formula & space group & system & theory & result \\
\hline
monoclinic K1 Sb1 Te2 & C2/c & - & ML-r2SCAN & mean κ$_{lat}$ at 300 K with no phonon–isotope scattering (r2SCAN phonon BTE) 0.63 W/m-K \\
orthorhombic Ba2 Be3 O10 Sr2 Zn3 & P2$_1$2$_1$2 & 300 K & ML-r2SCAN & κ$_{lat}$ without phonon-isotope scattering 2.04 W/m-K \\
tetragonal Ba1 Ca1 Si1 & P4/nmm & 300 K & ML-r2SCAN & κ$_{lat}$ without phonon-isotope scattering 2.19 W/m-K \\
LiY8Cu3P4O8 & Aem2 & at 300 K & ML-r2SCAN & κ$_{lat}$ without phonon-isotope scattering 3.5 W/m-K \\